formula  method  free energy change per solute atom on segregation from the bulk to grain boundaries [eV]
Sn-doped Au at 400 K  ML-r2SCAN  -0.36
Ru-doped Mo at 500 K  ML-r2SCAN  -0.98
Na-doped Ir at 900 K  ML-r2SCAN  -0.88
Re in W at 650 K  ML-r2SCAN  -0.56
C-doped Pd at 550 K  ML-r2SCAN  -0.26
S-doped Rh at 750 K  ML-r2SCAN  -1.54
Hg-doped Ni at 850 K  ML-r2SCAN  -0.78
W in Al at 900 K  ML-r2SCAN  -0.34
Ba in Ag at 800 K  ML-r2SCAN  -1.30
Bi-doped Cu at 900 K  ML-r2SCAN  -1.00
Mg-doped Ni at 700 K  ML-r2SCAN  -0.56
Se-doped Au at 550 K  ML-r2SCAN  -0.48
Ti-doped Rh at 650 K  ML-r2SCAN  -0.16
In-doped Rh at 400 K  ML-r2SCAN  -0.56
Re-doped Mo at 800 K  ML-r2SCAN  -0.28
S-doped Al at 450 K  ML-r2SCAN  -1.09
I-doped Ag at 450 K  ML-r2SCAN  -0.67
Ca-doped Pt at 600 K  ML-r2SCAN  -0.81
V-doped Ta at 700 K  ML-r2SCAN  -0.35
Fe-doped Ag at 450 K  ML-r2SCAN  -0.09
Te in Cu at 400 K  ML-r2SCAN  -0.97
Cl-doped Ta at 500 K  ML-r2SCAN  -1.94
C-doped Ru at 500 K  ML-r2SCAN  -1.09
Mn-doped Al at 550 K  ML-r2SCAN  -0.10